Formula	Space group	Functional	ΔE_f [eV atom⁻¹]
ZrNb2Mn	Immm	ML-r2SCAN meta-GGA	0.07